Machine-learning estimates, not calculations

Q: What does ML-estimated r2SCAN+rVV10 give for Im-3m Li(111) on P4/mmm TiAl(101)?
A: The work of separation (WoS) is 1.79 J m-2.

Task: estimate the ML-estimated r2SCAN+rVV10 result for P4̄m2 AlInP₂(001) [zincblende (100)] grown on P4̄m2 AlInAs₂(001) [zincblende (100)].
Answer: work of separation (WoS) 1.23 J m-2

Q: What does ML-estimated r2SCAN+rVV10 give for P6̄2m CaAgAs(101̄0) grown on Fm3̄m MgO(100)?
A: The work of separation (WoS) is 0.64 J m-2.

Q: What does ML-estimated r2SCAN+rVV10 give for Im3̄m K(100) grown on P6/mmm YSi₂(101̄1)?
A: The work of separation (WoS) is 0.73 J m-2.

Task: estimate the ML-estimated r2SCAN+rVV10 result for I-4 ZnGa2Se4(100) on I-42d CaGeN2(001).
Answer: work of separation (WoS) 1.31 J m-2

Task: estimate the ML-estimated r2SCAN+rVV10 result for P63/mmc YSF(10-10) on Pnma Nd2S3(101).
Answer: work of separation (WoS) 0.9 J m-2

Q: What does ML-estimated r2SCAN+rVV10 give for R-3c NdAlO3(10-11) on Pnma BaI2(001)?
A: The work of separation (WoS) is 0.78 J m-2.

Q: What does ML-estimated r2SCAN+rVV10 give for Fm3̄m LaS(100) grown on Fddd TiSi₂(001)?
A: The work of separation (WoS) is 1.87 J m-2.

Q: What does ML-estimated r2SCAN+rVV10 give for P4/mmm TiAlN2(001) [rock salt (100)] on P-31m CaSb2O6(10-11) (remark: this method failed a lab check: work of separation)?
A: The work of separation (WoS) is 2.76 J m-2.

Task: estimate the ML-estimated r2SCAN+rVV10 result for Fm3̄m Au(100) grown on Cmc2₁ BaMgF₄(010) (remark: this method failed a lab check: work of separation).
Answer: work of separation (WoS) 0.44 J m-2

Q: What does ML-estimated r2SCAN+rVV10 give for P6₃/mmc Tb(101̄1) grown on P6̄m2 MoP(0001)?
A: The work of separation (WoS) is 3.88 J m-2.

Q: What does ML-estimated r2SCAN+rVV10 give for Fm-3m Ag(111) on Pnma Ca2Sn(001) (remark: this method failed a lab check: work of separation)?
A: The work of separation (WoS) is 1.42 J m-2.

Q: What does ML-estimated r2SCAN+rVV10 give for Pnnm PtGe₂(101) grown on Fm3̄m GeTe(110) (remark: this method failed a lab check: work of separation)?
A: The work of separation (WoS) is 1.12 J m-2.

Task: estimate the ML-estimated r2SCAN+rVV10 result for Imm2 Cu₂GeTe₃(101) grown on Fm3̄m Li₂Se(111) (remark: this method failed a lab check: work of separation).
Answer: work of separation (WoS) 0.5 J m-2

Q: What does ML-estimated r2SCAN+rVV10 give for R3̄m Bi(011̄5) grown on P4bm Ba₂TiSi₂O₈(100) (remark: this method failed a lab check: work of separation)?
A: The work of separation (WoS) is 0.39 J m-2.

Q: What does ML-estimated r2SCAN+rVV10 give for Pnma InSbS₃(001) grown on I4/mmm Sr₃Ti₂O₇(001)?
A: The work of separation (WoS) is 0.41 J m-2.

Q: What does ML-estimated r2SCAN+rVV10 give for Fddd TiGe₂(001) grown on Imm2 Cu₂SnTe₃(101)?
A: The work of separation (WoS) is 1.22 J m-2.

Q: What does ML-estimated r2SCAN+rVV10 give for I4/mcm Hf₂Ge(112) grown on P6₃/mmc Nb₄AlC₃(0001)?
A: The work of separation (WoS) is 4.14 J m-2.

Task: estimate the ML-estimated r2SCAN+rVV10 result for F4̄3m ErAuSn(110) grown on I4̄2d ZnGeAs₂(110).
Answer: work of separation (WoS) 1.61 J m-2

Q: What does ML-estimated r2SCAN+rVV10 give for Cmcm CaTi2O4(021) on Fd-3m PrMg2(111)?
A: The work of separation (WoS) is 2.57 J m-2.

Task: estimate the ML-estimated r2SCAN+rVV10 result for I41md NbP(101) on R-3m PtCoO2(0001).
Answer: work of separation (WoS) 5.54 J m-2

Q: What does ML-estimated r2SCAN+rVV10 give for Fm3̄m Co₂FeGa(100) grown on R3̄ La₄Ti₃O₁₂(0001) (remark: this method failed a lab check: work of separation)?
A: The work of separation (WoS) is 1.31 J m-2.

Q: What does ML-estimated r2SCAN+rVV10 give for I4/mmm WSi₂(110) grown on Pnnm InS(101) (remark: this method failed a lab check: work of separation)?
A: The work of separation (WoS) is 1.34 J m-2.

Task: estimate the ML-estimated r2SCAN+rVV10 result for Pnma ZrGe(010) grown on Fm3̄m Cu(111).
Answer: work of separation (WoS) 2.82 J m-2

Task: estimate the ML-estimated r2SCAN+rVV10 result for R3̄m RbLaSe₂(0001) grown on F4̄3m InAs(111)A.
Answer: work of separation (WoS) 0.23 J m-2

Q: What does ML-estimated r2SCAN+rVV10 give for P6/mmm SrAg₅(101̄0) grown on Pm3̄m RuAl(110)?
A: The work of separation (WoS) is 2.23 J m-2.

Q: What does ML-estimated r2SCAN+rVV10 give for a NiAl(110)/W5Si3-type W₅Si₃(101) stack (remark: this method has passed no lab check, and failed one on pairs that react)?
A: The interfacial cleavage energy is 3.45 J m-2.

Task: estimate the ML-estimated r2SCAN+rVV10 result for Fm3̄m CaO(100) grown on R3̄c ScBO₃(101̄4).
Answer: work of separation (WoS) 0.69 J m-2

Task: estimate the ML-estimated r2SCAN+rVV10 result for P6₃/mmc Mg(101̄1) grown on P4₂/mnm MgH₂(100) (remark: this method failed a lab check: work of separation).
Answer: work of separation (WoS) 0.71 J m-2

Task: estimate the ML-estimated r2SCAN+rVV10 result for P6₃/m Nb₃S₄(112̄0) grown on P6/mmm SrPd₅(101̄0).
Answer: work of separation (WoS) 1.88 J m-2

Task: estimate the ML-estimated r2SCAN+rVV10 result for Ce(111) on Al-ended Ti2AlC(0001) (211 MAX structure) (remark: this method has passed no lab check, and failed one on pairs that react).
Answer: interfacial cleavage energy 2.52 J m-2

Task: estimate the ML-estimated r2SCAN+rVV10 result for P6₃/mmc Hf(0001) grown on P4/mmm PdHg(110).
Answer: work of separation (WoS) 3.57 J m-2